Estimates, from a fitted model

# ML-estimated bulk modulus [gigapascals]; ML-estimated volume per atom [Å³]
Cl1 H1 Zn1 is 16.9, 18.9
F is 4.01, 15.2
As2 Fe2 Tb1 (space group I4/mmm) is 85, 16.5
Bi0.2Er1.8Cu2O5 is 128, 12.7
Mn2 Si1 (space group Fm-3m) is 164, 11.7
Ga(AsO3)3 is 48.0, 13.4
Hf2 In1 Ta1 is 129, 21
LuInW2 (space group Fm-3m) is 152, 19.0
Bi₁.₄₈In₀.₅₂Te₃ is 36.7, 33
Ge4 Mn2 Nd1 Yb1 is 83, 18.9
Sr₀.₇Eu₀.₃O₀.₉₆ is 95, 17.1
Sc1 Se2 (space group P2₁/c) is 62, 22
Nb₁.₀₇Mn₁.₉₃ is 173, 13.7
Fe₀.₁₅Co₀.₈₅I₂O₆ (space group P2₁) is 32.8, 14.6
Nb1 O4 Pr1 is 132, 13.6
Zn3S is 60, 17.6
Al1 Pd3 (space group Pm-3n) is 176, 14.4
Cr1 Hg1 O3 is 100, 13.2
Co5SiGe2 is 189, 11.7
Lu1 Sc1 Zn1 (space group Fm-3m) is 66, 22
Ag1 K1 Se2 is 20.4, 27
CsPrO2 is 72, 20
Mg4SiN4 is 138, 11.3
Hf4 N3 Zr1 (space group P6₃/mmc) is 202, 14.2